Calculated results with some random noise added

{"compound": "β-Ga2O3", "space_group": "C2/m", "system": "Li_Ga-Si_Ga pair", "method": "approximate HSE06", "ε(0/-1) above the valence band maximum [eV]": 1.33}
{"compound": "4H-SiC", "system": "nearest-neighbor pair of a N_i interstitial and an O atom occupying a C site", "method": "approximate HSE06", "remark": "O_C–N_i(+1) can rearrange into a lower defect; O_C–N_i(0) can rearrange into a lower defect; O_C–N_i can rearrange into a lower defect", "ε(+1/0) − E_V [eV]": 1.78}